Estimated by a model fitted to DFT

We ran ML-HSE06 on Sn on B's site next to interstitial K in h-BN (P63/mmc) and found that its association energy for Fermi level at the valence band maximum (> 0 is attractive) is -0.69 eV. When a substitutional W impurity at the Mo site complexed with a substitutional Y impurity at the Mo site in 2H-MoS2 (P63/mmc) is calculated with estimated HSE06, the association energy for W_Mo^{0} + Y_Mo^{-2} ⇌ (W_Mo–Y_Mo)^{-2} (> 0 is attractive) is -0.03 eV. We ran ML-HSE06 on a substitutional C impurity at the O site complexed with a substitutional K impurity at the Zn site in ZnO and found that its association energy for C_O^{+2} + K_Zn^{-1} ⇌ (C_O–K_Zn)^{+1} (> 0 is attractive) is 2.16 eV. When a substitutional Sr impurity at the Ga site complexed with a Na interstitial defect in GaAs is calculated with ML-estimated HSE06, the association energy for Sr_Ga^{-1} + Na_i^{+1} ⇌ (Sr_Ga–Na_i)^{0} (> 0 is attractive) is 0.49 eV. When a substitutional As impurity at the Hf site complexed with a F interstitial defect in monoclinic HfO2 is calculated with ML-predicted HSE06, the association energy for As_Hf^{+1} + F_i^{-1} ⇌ (As_Hf–F_i)^{0} (> 0 is attractive) is 0.62 eV. When a substitutional Cl impurity at the N site complexed with a substitutional Fe impurity at the Ga site in GaN is calculated with surrogate HSE06, the association energy for Fermi level at the conduction band minimum (> 0 is attractive) is 1.36 eV. When a substitutional Sn impurity at the Al site complexed with a substitutional Zn impurity at the Al site in AlN is calculated with ML-estimated HSE06, the association energy for Sn_Al^{-1} + Zn_Al^{-1} ⇌ (Sn_Al–Zn_Al)^{-2} (> 0 is attractive) is -0.31 eV. We ran ML-estimated HSE06 on Mo on a lattice site complexed with a F interstitial defect in Ge and found that its association energy for Mo_Ge^{+1} + F_i^{-1} ⇌ (Mo_Ge–F_i)^{0} (> 0 is attractive) is 0.6 eV. We ran surrogate HSE06 on a substitutional Sr impurity at the Ga site complexed with a substitutional Zn impurity at the Ga site in beta-Ga2O3 and found that its association energy for Sr_Ga^{0} + Zn_Ga^{+1} ⇌ (Sr_Ga–Zn_Ga)^{+1} (> 0 is attractive) is 0.56 eV. When Be on In's site next to Si on O's site in InGaZnO4 (P2/m) (an ordered alloy) is calculated with ML-estimated HSE06, the association energy for Be_In^{-1} + Si_O^{+6} ⇌ (Be_In–Si_O)^{+5} (> 0 is attractive) is 4.21 eV. We ran ML-predicted HSE06 on a substitutional Cu impurity at the Hf site complexed with a substitutional P impurity at the O site in HfSiO4 (I41/amd) and found that its association energy for Cu_Hf^{-3} + P_O^{-1} ⇌ (Cu_Hf–P_O)^{-4} (> 0 is attractive) is -0.37 eV. When Ba on In's site next to Te on O's site in bixbyite In2O3 (Ia-3) is calculated with estimated HSE06, the association energy for Ba_In^{-1} + Te_O^{0} ⇌ (Ba_In–Te_O)^{-1} (> 0 is attractive) is 0.32 eV. We ran estimated HSE06 on a substitutional As impurity at the Se site complexed with a substitutional Sr impurity at the W site in 2H-WSe2 (P63/mmc) and found that its association energy for As_Se^{-1} + Sr_W^{-1} ⇌ (As_Se–Sr_W)^{-2} (> 0 is attractive) is -0.23 eV. When a substitutional Fe impurity at the Si site complexed with a substitutional Mg impurity at the Si site in alpha-quartz SiO2 (P3221) is calculated with ML-HSE06, the association energy for Fe_Si^{0} + Mg_Si^{-1} ⇌ (Fe_Si–Mg_Si)^{-1} (> 0 is attractive) is 1.42 eV. When a N interstitial defect complexed with a Na interstitial defect in Si is calculated with estimated HSE06, the association energy for Fermi level at the valence band maximum (> 0 is attractive) is 0.16 eV. We ran ML-HSE06 on a substitutional As impurity at the Si site complexed with a substitutional Se impurity at the Si site in zincblende SiGe (ordered mixed crystal) and found that its association energy for Fermi level at the valence band maximum (> 0 is attractive) is -0.56 eV.